compound  functional  work of separation without relaxation [J m-2]
ML MoSi2N4/Ta2Se interface  ML-r²SCAN+rVV10  0.34
monolayer MoS2 on Mo(100)  ML-r²SCAN+rVV10  2.69
ML antimonene/IrO2 (110) interface  ML-r²SCAN+rVV10  2.43
monolayer α-In2Se3 (octahedral In down) on Sb(0001)  ML-r²SCAN+rVV10  0.29
ML MoTe2/IrTe2 interface  ML-r²SCAN+rVV10  0.35
ML MoS2/Ta (111) interface  ML-r²SCAN+rVV10  2.30
ML MoSSe (Se side down)/Ti2CCl2 interface  ML-r²SCAN+rVV10  0.29
monolayer WSSe (Se side down) on Os(0001)  ML-r²SCAN+rVV10  1.15